Predictions of a model fitted to DFT for materials that may not exist (not first-principles results).

Sn4As3/Si(111) by ML-r²SCAN => interface energy 0.48 J/m²
Nb3Ge on 6H-SiC(000-1) by ML-r²SCAN => interface energy 1.64 J/m²
Yb/ZnO(0001) by ML-r²SCAN => interface energy -7.10 J/m²
Y3Au2/GaP(110) by ML-r²SCAN => interface energy -1.17 J/m²
ZrGa on β-Ga2O3(001) by ML-r²SCAN => interface energy -0.73 J/m²
Zr2Pd on BP(001) by ML-r²SCAN => interface energy 0.24 J/m²
YPd3/Cd2SeTe(001) by ML-r²SCAN => interface energy 0.15 J/m²
Co2Si/diamond(110) by ML-r²SCAN => interface energy 4.17 J/m²
Hf2Ni on In2AsP(110) by ML-r²SCAN => interface energy -0.33 J/m²
NiGa/Cd2SeTe(001) by ML-r²SCAN => interface energy 0.93 J/m²
VPt/ZnS(001) by ML-r²SCAN => interface energy 1.15 J/m²
W5Si3 on GaN(0001) by ML-r²SCAN => interface energy 1.95 J/m²
Fe2CuGe2/diamond(111) by ML-r²SCAN => interface energy 3.55 J/m²
ScZn12/ZnSe(001) by ML-r²SCAN => interface energy 0.48 J/m²
Zr3Si2 on CdS(000-1) by ML-r²SCAN => interface energy -0.76 J/m²
ErAu/6H-SiC(0001) by ML-r²SCAN => interface energy 1.51 J/m²
ScCu/InAs(110) by ML-r²SCAN => interface energy -1.11 J/m²
V5Si3/AlN(000-1) by ML-r²SCAN => interface energy 3.00 J/m²
NbAl3/AlP(001) by ML-r²SCAN => interface energy 1.34 J/m²
Au5Sn/β-Ga2O3(100) by ML-r²SCAN => interface energy 0.97 J/m²
AuCu3/CdSe(10-10) by ML-r²SCAN => interface energy 0.87 J/m²
Rh2Sn on 4H-SiC(0001) by ML-r²SCAN => interface energy 0.76 J/m²
YRh5/diamond(110) by ML-r²SCAN => interface energy 3.38 J/m²
Er3Si5/ZnO(0001) by ML-r²SCAN => interface energy -4.85 J/m²
RuAl on InGaAs2(001) by ML-r²SCAN => interface energy 1.02 J/m²
YAs/GaAs(001) by ML-r²SCAN => interface energy 0.83 J/m²
Nb3Ga2/c-BN(001) by ML-r²SCAN => interface energy 4.30 J/m²
TiAl on 6H-SiC(000-1) by ML-r²SCAN => interface energy 0.66 J/m²
GdSi2/AlGaSb2(110) by ML-r²SCAN => interface energy -0.03 J/m²
Au2Ga/GaSb(110) by ML-r²SCAN => interface energy 0.38 J/m²
Ru2B3/AlP(001) by ML-r²SCAN => interface energy 1.33 J/m²
VNi2/ZnTe(110) by ML-r²SCAN => interface energy 1.28 J/m²